Surrogate-model predictions

SrPd$_5$(0001)/Ta(100) junction
functional: ML-r2SCAN+rVV10
interfacial work of separation: 4.91 J/m²

Ni(001)/Hf-terminated HfB$_2$(0001) (aluminium diboride type) interface
functional: ML-r2SCAN+rVV10
remark: this method has passed no lab check, and failed one on pairs that react
interfacial work of separation: 5.41 J/m²

Ti$_5$Si$_3$(10$\bar{1}$1)/NiS(11$\bar{2}$0) junction
functional: ML-r2SCAN+rVV10
interfacial work of separation: 3.69 J/m²

Sb(0001)/YSi(111) (CrB type) interface
functional: ML-r2SCAN+rVV10
remark: this method has passed no lab check, and failed one on pairs that react
interfacial work of separation: 0.86 J/m²

P63/mmc Pt2Si3(0001) on R-3m RbLaO2(0001)
functional: ML-r2SCAN+rVV10
remark: this method failed a lab check: work of separation
interfacial work of separation: 0.46 J/m²

YCo$_5$(10$\bar{1}$0)/TiRe(100) junction
functional: ML-r2SCAN+rVV10
interfacial work of separation: 5.31 J/m²

P63/mmc Zr(10-11) on Fm-3m Ir(110)
functional: ML-r2SCAN+rVV10
interfacial work of separation: 6.26 J/m²

NbPd$_3$(101)/Mg$_2$Si(111) junction
functional: ML-r2SCAN+rVV10
remark: this method failed a lab check: work of separation
interfacial work of separation: 2.67 J/m²